Estimated by a model fitted to DFT

{"compound": "monoclinic HfO2", "space_group": "P21/c", "system": "first-neighbour pair formed by the Sn-on-Hf substitution and a single Lu atom replacing Hf", "method": "surrogate HSE06", "complex binding energy for total charge -3 [eV]": -0.32}